Estimates, from a fitted model

Columns: ML-estimated band-gap energy [eV]; ML-estimated melting temperature T_m [K]; ML-estimated enthalpy of formation [eV/at.]; ML-estimated total thermal conductivity [W m⁻¹ K⁻¹]
Rb2AgBiBr6, 2.10 782 -1.22 0.366
Ba₀.₅₇Cd₀.₄₃S, 2.88 1473 -1.71 1.10
CdHg2O3, 2.00 1007 -0.74 3.05
La₄InAsS₉, 2.26 1497 -1.81 0.83
Sr₆In₃Sb₅O₂₁, 3.70 1870 -2.37 2.05
Li₀.₀₉Na₀.₆₆Ba₀.₂₅Nb₀.₈Zr₀.₂O₃ (#221), 3.51 1652 -2.94 1.59
ZnSb2, 0.62 810 -0.12 4.01
Tl0.94Na0.06AgSe2, 0.89 805 -0.21 0.50
Pm-3m PrMo0.2Cr0.8O3, 2.11 2415 -3.07 4.15
Ag₂GeSe₀.₈₉S₂.₁₁, 1.75 922 -0.29 0.212
LiAgP₂H₈C₂O₆, 4.72 546 -1.12 0.98
N₉O₂₆, 3.35 246 -0.03 3.53
Nb2O2.55S0.45, 0.43 2019 -2.40 4.36
Pb0.99SeSr0.01, 0.25 1345 -0.52 1.69
Ga₀.₇₉₆Al₀.₂₀₄As₀.₁Sb₀.₉, 0.91 1012 -0.25 7.9
Al0.2Ga1.8NiS4, 1.53 1343 -0.88 4.36
Na₂Sc₀.₃In₁.₇GeSe₆, 2.40 925 -0.86 0.83
MgTi₂(AsO₅)₂, 3.24 1409 -2.42 3.20
Mn₀.₅₇Zn₀.₄₃GeP₂, 1.36 1141 -0.26 8.8
Rb2CdSnTe4, 1.34 987 -0.73 0.57
K0.99Li0.01LaSe2, 3.17 1590 -2.03 2.29
Na₀.₈Li₁.₂O, 5.50 1362 -1.82 8.3
Rb2CuSe2, 1.72 894 -0.94 0.78
Pa-3 Ru0.98Ge0.02S1.9, 1.39 1913 -0.70 18.2